Estimates from a network trained on simulations for known or invented materials:

ML-hybrid DFT (HSE06) run on Sr8Zr7VO24 (P-1), (111) surface, from the bulk band edges finished: ionisation energy = 5.45 eV
ML-DFT-PBEsol run on Sn2Co21P6 (Fm-3m, no. 225) finished: estimated band gap Eg = 0.00 eV
ML-DFT (r2SCAN) run on RhIn–InGaAs2(001) interface finished: interfacial energy γ = 0.83 J/m²
ML-r2SCAN+rVV10 with HSE06 band edges run on Fm-3m CoSi2(110) on P21/m Bi2In4S9(001) (remark: this method failed a lab check) finished: n-type barrier height = 0.57 eV
ML-DFT (r2SCAN) run on NiSi–c-BN(110) interface finished: interfacial energy γ = 3.88 J/m²
ML-DFT (r2SCAN) run on Ag3Ni3CoZn19YSr6 (P4/nmm, no. 129) finished: bare plasma frequency ωpl = 3.12 eV
ML-r2SCAN+rVV10 run on In (indium) (R-3m, no. 166), single zirconium impurity atom finished: E_sol relative to the pure solute element = 0.01 eV
ML-DFT (r2SCAN) run on Si2Ge5Al (I4/mmm, no. 139), neutral missing Ge atom (v_Ge), Ge-rich chemical potentials finished: ΔEf = 1.37 eV
ML-hybrid DFT (HSE06) run on ThLiCsTe3 (Cmcm, no. 63), Cs-site Fe (Fe_Cs) (remark: further charges may be stable) finished: (0/-) thermodynamic transition level above the valence band edge = 1.87 eV
ML-r2SCAN+rVV10 run on RbSc2GaSe3S3 (R-3) finished: estimated band gap Eg = 1.50 eV
ML-r2SCAN and HSE06 run on OsInBa2O6 (Cm, no. 8) finished: εs = 21.0
ML-DFT (r2SCAN) run on BaNiS2 (Cmcm), (110) surface finished: surface energy γ = 0.45 J/m²
ML-DFT (r2SCAN) run on AlCdAsTe (R3m, no. 160) (remark: without LO-TO splitting) finished: highest optical phonon frequency at Γ = 334 cm-1
ML-DFT (r2SCAN) run on NbTa2PrN6 (Pmm2, no. 25) finished: formation energy = -1.32 eV/atom
ML-DFT (r2SCAN) run on V3Be/a-ZrO2 interface (remark: a learned potential made the glass) finished: work of separation with slabs frozen at the interface geometry = 3.73 J/m²
an ML model of a learned potential run on non-crystalline SiSrYOxNy (Si:Sr:Y = 50:45:5, O:N = 67:33) finished: ρ = 3.76 g/cm^3